Values estimated by a neural network for known or invented materials:

Compound  Symmetry  System  Functional  Remark  Result
δ-NbN(100) deposited on rhombohedral NaRhO2(0001)  -  -  ML-r2SCAN+rVV10  this method failed a lab check  work of separation 0.63 J/m²
rhombohedral Sr3WO6 (strontium tungsten oxide)  R-3  O-site F (FO), at the allowed chemical potentials that minimize its formation energy  ML-r2SCAN with HSE06 band edges  further charges may be stable  formation energy with Fermi level in mid gap -0.57 eV
hexagonal Be2C (beryllium carbide)  P63/mmc  -  ML-DFT (r2SCAN)  -  predicted band gap 1.12 eV
tetragonal intermetallic Pd4Pt4Cd  I4/mmm  (301) surface plane  ML-DFT (r2SCAN)  -  adsorption energy of CH3 by r2SCAN 0.48 eV